Predictions of a model fitted to DFT for materials that may not exist

With ML-r2SCAN+U+rVV10, we obtain for the (0001) surface of Ba4SrO4(OH)2 in P-3m1 an ionization potential (IP) of 3.62 eV.